Learned estimates of DFT results for real and hypothetical materials:

When the Nb$_5$Sb$_4$–GaN(000$\bar{1}$) interface is calculated with ML-r²SCAN with HSE06 band edges (remark: this method failed a lab check), the Schottky barrier height for electrons is 0.7 eV. We ran ML-HSE06 + SOC on GaAs0.4375Sb0.5625/Al0.3125Ga0.6875As0.8125Sb0.1875 on GaAs(001) (remark: this method failed a lab check) and found that its valence band offset ΔE$_v$ (positive if lower in Al$_{0.3125}$Ga$_{0.6875}$As$_{0.8125}$Sb$_{0.1875}$) is 0.6 eV. When the ScCr$_2$Co$_3$N$_6$ (110) surface [C2/m, no. 12] is calculated with ML-DFT-r2SCAN, the work function φ is 4.2 eV. When amorphous Ge98Y2 oxide is calculated with an ML model of a learned potential, the dens. is 3.2 g cm⁻³.